Estimates for ideal, clean interfaces

estimated r2SCAN+rVV10 predicts that YbIn(110)/BaZnOS(110) (remark: this method failed a lab check: work of separation) has an ideal work of separation of 1.7 J/m^2.